Si$_{1-x}$Ge$_{x}$ (x = 0.90625)/Si$_{0.71875}$Ge$_{0.21875}$Sn$_{0.0625}$ heterojunction, (001) orientation, at the in-plane lattice constant of GaAs by ML-HSE06 + SOC (remark: this method failed a lab check) => ΔE$_{c}$ (Si$_{0.71875}$Ge$_{0.21875}$Sn$_{0.0625}$ relative to Si$_{0.09375}$Ge$_{0.90625}$) -0.41 eV
In$_{x}$Ga$_{1-x}$As (x = 0.4375)/Hg$_{0.0625}$Cd$_{0.9375}$S$_{0.3125}$Se$_{0.6875}$ heterojunction, (110) orientation, at the in-plane lattice constant of InP by ML-HSE06 + SOC (remark: this method failed a lab check) => ΔE$_{c}$ (Hg$_{0.0625}$Cd$_{0.9375}$S$_{0.3125}$Se$_{0.6875}$ relative to In$_{0.4375}$Ga$_{0.5625}$As) -0.02 eV
Hg0.5625Cd0.4375S/Al0.4375Ga0.5625As0.4375P0.5625 on GaAs(001) by ML-HSE06 + SOC (remark: this method failed a lab check) => ΔE$_{c}$ (Al$_{0.4375}$Ga$_{0.5625}$As$_{0.4375}$P$_{0.5625}$ relative to Hg$_{0.5625}$Cd$_{0.4375}$S) 1.26 eV
In0.25Ga0.75As0.4375P0.5625/ZnS0.1875Se0.8125 on GaAs(110) by ML-HSE06 + SOC (remark: this method failed a lab check) => ΔE$_{c}$ (ZnS$_{0.1875}$Se$_{0.8125}$ relative to In$_{0.25}$Ga$_{0.75}$As$_{0.4375}$P$_{0.5625}$) -0.01 eV
GaP$_{1-x}$Sb$_{x}$ (x = 0.625)/In$_{x}$Ga$_{1-x}$As (x = 0.6875) heterojunction, (001) orientation, at the in-plane lattice constant of InP by ML-HSE06 + SOC (remark: this method failed a lab check) => ΔE$_{c}$ (In$_{0.6875}$Ga$_{0.3125}$As relative to GaP$_{0.375}$Sb$_{0.625}$) -0.80 eV
GaP/ZnSe$_{1-x}$Te$_{x}$ (x = 0.1875) heterojunction, (001) orientation, at the in-plane lattice constant of In$_{0.625}$Al$_{0.375}$P by ML-HSE06 + SOC (remark: this method failed a lab check) => ΔE$_{c}$ (ZnSe$_{0.8125}$Te$_{0.1875}$ relative to GaP) 0.17 eV
In$_{0.0625}$Al$_{0.75}$Ga$_{0.1875}$N/Al$_{x}$Ga$_{1-x}$N (x = 0.75) heterojunction, (10$\bar{1}$0) orientation, at the in-plane lattice constant of AlN by ML-HSE06 + SOC (remark: this method failed a lab check) => ΔE$_{c}$ (Al$_{0.75}$Ga$_{0.25}$N relative to In$_{0.0625}$Al$_{0.75}$Ga$_{0.1875}$N) 0.27 eV
In0.3125Ga0.6875As/In0.5625Al0.4375P on AlAs0.6875P0.3125(001) by ML-HSE06 + SOC (remark: this method failed a lab check) => ΔE$_{c}$ (In$_{0.5625}$Al$_{0.4375}$P relative to In$_{0.3125}$Ga$_{0.6875}$As) 0.41 eV
InAs/In$_{0.1875}$Al$_{0.8125}$As$_{0.1875}$Sb$_{0.8125}$ heterojunction, (001) orientation, at the in-plane lattice constant of InP by ML-HSE06 + SOC (remark: this method failed a lab check) => ΔE$_{c}$ (In$_{0.1875}$Al$_{0.8125}$As$_{0.1875}$Sb$_{0.8125}$ relative to InAs) 1.07 eV
In$_{x}$Ga$_{1-x}$As (x = 0.8125)/In$_{0.6875}$Al$_{0.3125}$As$_{0.375}$P$_{0.625}$ heterojunction, (001) orientation, at the in-plane lattice constant of AlP by ML-HSE06 + SOC (remark: this method failed a lab check) => ΔE$_{c}$ (In$_{0.6875}$Al$_{0.3125}$As$_{0.375}$P$_{0.625}$ relative to In$_{0.8125}$Ga$_{0.1875}$As) 0.50 eV
In$_{x}$Al$_{1-x}$As (x = 0.625)/In$_{0.375}$Al$_{0.625}$As$_{0.75}$P$_{0.25}$ heterojunction, (001) orientation, at the in-plane lattice constant of InP by ML-HSE06 + SOC (remark: this method failed a lab check) => ΔE$_{c}$ (In$_{0.375}$Al$_{0.625}$As$_{0.75}$P$_{0.25}$ relative to In$_{0.625}$Al$_{0.375}$As) 0.44 eV
In$_{0.625}$Al$_{0.375}$As$_{0.6875}$Sb$_{0.3125}$/In$_{x}$Ga$_{1-x}$Sb (x = 0.0625) heterojunction, (001) orientation, at the in-plane lattice constant of GaSb by ML-HSE06 + SOC (remark: this method failed a lab check) => ΔE$_{c}$ (In$_{0.0625}$Ga$_{0.9375}$Sb relative to In$_{0.625}$Al$_{0.375}$As$_{0.6875}$Sb$_{0.3125}$) 0.28 eV
GaP/Hg$_{0.4375}$Zn$_{0.125}$Mg$_{0.4375}$S$_{0.75}$Te$_{0.25}$ heterojunction, (110) orientation, at the in-plane lattice constant of GaAs by ML-HSE06 + SOC (remark: this method failed a lab check) => ΔE$_{c}$ (Hg$_{0.4375}$Zn$_{0.125}$Mg$_{0.4375}$S$_{0.75}$Te$_{0.25}$ relative to GaP) -0.60 eV
GaAs$_{1-x}$Sb$_{x}$ (x = 0.9375)/In$_{x}$Al$_{1-x}$P (x = 0.8125) heterojunction, (001) orientation, at the in-plane lattice constant of InAs by ML-HSE06 + SOC (remark: this method failed a lab check) => ΔE$_{c}$ (In$_{0.8125}$Al$_{0.1875}$P relative to GaAs$_{0.0625}$Sb$_{0.9375}$) -0.16 eV
InAs$_{1-x}$P$_{x}$ (x = 0.25)/InAs$_{1-x}$P$_{x}$ (x = 0.375) heterojunction, (001) orientation, at the in-plane lattice constant of Si by ML-HSE06 + SOC (remark: this method failed a lab check) => ΔE$_{c}$ (InAs$_{0.625}$P$_{0.375}$ relative to InAs$_{0.75}$P$_{0.25}$) 0.06 eV
AlP/GaAs$_{1-x}$P$_{x}$ (x = 0.1875) heterojunction, (001) orientation, at the in-plane lattice constant of In$_{0.1875}$Ga$_{0.8125}$P by ML-HSE06 + SOC (remark: this method failed a lab check) => ΔE$_{c}$ (GaAs$_{0.8125}$P$_{0.1875}$ relative to AlP) 0.59 eV
In$_{x}$Ga$_{1-x}$As (x = 0.9375)/Al$_{x}$Ga$_{1-x}$As (x = 0.9375) heterojunction, (001) orientation, at the in-plane lattice constant of InP by ML-HSE06 + SOC (remark: this method failed a lab check) => ΔE$_{c}$ (Al$_{0.9375}$Ga$_{0.0625}$As relative to In$_{0.9375}$Ga$_{0.0625}$As) 0.82 eV
In$_{x}$Al$_{1-x}$As (x = 0.75)/Al$_{0.25}$Ga$_{0.75}$As$_{0.625}$Sb$_{0.375}$ heterojunction, (001) orientation, at the in-plane lattice constant of InP by ML-HSE06 + SOC (remark: this method failed a lab check) => ΔE$_{c}$ (Al$_{0.25}$Ga$_{0.75}$As$_{0.625}$Sb$_{0.375}$ relative to In$_{0.75}$Al$_{0.25}$As) 0.42 eV
Hg0.125Mg0.875Se/AlAs0.75Sb0.25 on InP(001) by ML-HSE06 + SOC (remark: this method failed a lab check) => ΔE$_{c}$ (AlAs$_{0.75}$Sb$_{0.25}$ relative to Hg$_{0.125}$Mg$_{0.875}$Se) 0.30 eV
ZnSe/Hg0.375Zn0.625S on InP(001) by ML-HSE06 + SOC (remark: this method failed a lab check) => ΔE$_{c}$ (Hg$_{0.375}$Zn$_{0.625}$S relative to ZnSe) -0.68 eV
In$_{x}$Ga$_{1-x}$As (x = 0.6875)/In$_{x}$Ga$_{1-x}$P (x = 0.75) heterojunction, (001) orientation, at the in-plane lattice constant of InP by ML-HSE06 + SOC (remark: this method failed a lab check) => ΔE$_{c}$ (In$_{0.75}$Ga$_{0.25}$P relative to In$_{0.6875}$Ga$_{0.3125}$As) 0.47 eV
GaAs/In$_{0.3125}$Al$_{0.5}$Ga$_{0.1875}$P heterojunction, (001) orientation, at the in-plane lattice constant of AlSb by ML-HSE06 + SOC (remark: this method failed a lab check) => ΔE$_{c}$ (In$_{0.3125}$Al$_{0.5}$Ga$_{0.1875}$P relative to GaAs) 0.47 eV
In$_{x}$Ga$_{1-x}$As (x = 0.125)/In$_{0.1875}$Ga$_{0.8125}$As$_{0.4375}$P$_{0.5625}$ heterojunction, (001) orientation, at the in-plane lattice constant of GaAs by ML-HSE06 + SOC (remark: this method failed a lab check) => ΔE$_{c}$ (In$_{0.1875}$Ga$_{0.8125}$As$_{0.4375}$P$_{0.5625}$ relative to In$_{0.125}$Ga$_{0.875}$As) 0.28 eV
In$_{0.125}$Ga$_{0.875}$As$_{0.1875}$Sb$_{0.8125}$/Al$_{x}$Ga$_{1-x}$Sb (x = 0.625) heterojunction, (001) orientation, at the in-plane lattice constant of GaSb by ML-HSE06 + SOC (remark: this method failed a lab check) => ΔE$_{c}$ (Al$_{0.625}$Ga$_{0.375}$Sb relative to In$_{0.125}$Ga$_{0.875}$As$_{0.1875}$Sb$_{0.8125}$) 0.72 eV